cubic YTaPdGa [F$\bar{4}$3m] was studied in ML-DFT (r2SCAN), where its predicted band gap equals 0.00 eV.
orthorhombic IrF$_4$ [Fdd2] was studied in ML-DFT (r2SCAN), where its predicted band gap equals 0.34 eV.
Within ML-r²SCAN+rVV10, BaCa2SnS4 [P4/mmm] is found to have a predicted band gap of 0.79 eV.
trigonal MgSi$_5$ [P3] was studied in ML-DFT (r2SCAN), where its predicted band gap equals 0.00 eV.